Approximate values from a learned model for materials that may not exist.

ML-r²SCAN predicts that the WIr3/CdZnTe2(001) interface has an interfacial energy σ of 1.6 J m-2.

ML-r²SCAN gives the Nb3Sn/CdSe(000-1) interface an interfacial energy σ of 0.3 J m-2.

ML-r²SCAN predicts that the NbRh/ZnO(000-1) interface has an interfacial energy σ of -1.1 J m-2.

ML-r²SCAN predicts that the PtSi/GaN(0001) interface has an interfacial energy σ of 1.0 J m-2.

ML-r²SCAN predicts that the AuGa2/diamond(001) interface has an interfacial energy σ of 4.0 J m-2.

ML-r²SCAN gives YIr on GaN(000-1) an interfacial energy σ of 1.0 J m-2.

ML-r²SCAN gives the Pt3Zn/Ge(110) interface an interfacial energy σ of -0.4 J m-2.

ML-r²SCAN predicts that the Mo/4H-SiC(0001) interface has an interfacial energy σ of 1.9 J m-2.

ML-r²SCAN predicts that the Pt2Ga3/β-Ga2O3(-201) interface has an interfacial energy σ of 1.1 J m-2.

ML-r²SCAN predicts that the YRh/AlGaN2(0001) interface has an interfacial energy σ of 0.9 J m-2.

ML-r²SCAN predicts that the MoPt2Si3/AlGaN2(0001) interface has an interfacial energy σ of 1.2 J m-2.

ML-r²SCAN gives the Tb/4H-SiC(000-1) interface an interfacial energy σ of 0.8 J m-2.

ML-r²SCAN gives the Co/Ga2AsSb(001) interface an interfacial energy σ of 1.7 J m-2.

ML-r²SCAN gives the NbS/InAlAs2(001) interface an interfacial energy σ of 0.2 J m-2.

ML-r²SCAN predicts that the NbMnGe/Ge(001) interface has an interfacial energy σ of 1.6 J m-2.

ML-r²SCAN gives the YIn3/AlN(000-1) interface an interfacial energy σ of 1.5 J m-2.

ML-r²SCAN gives Ni2In on AlGaN2(0001) an interfacial energy σ of 1.1 J m-2.

ML-r²SCAN predicts that the ScGa/BAs(110) interface has an interfacial energy σ of -0.3 J m-2.

ML-r²SCAN predicts that the Y5Si3/BeTe(110) interface has an interfacial energy σ of -0.7 J m-2.

ML-r²SCAN gives the LaRu2/N-terminated diamond(001) interface an interfacial energy σ of 2.0 J m-2.

ML-r²SCAN gives the WIr3/AlN(10-10) interface an interfacial energy σ of 3.0 J m-2.

ML-r²SCAN gives the ZrGe/AlGaN2(0001) interface an interfacial energy σ of 1.0 J m-2.

ML-r²SCAN gives ZrRh3 on Ge(111) an interfacial energy σ of 0.0 J m-2.

ML-r²SCAN gives the MoN/GaN(10-10) interface an interfacial energy σ of -1.8 J m-2.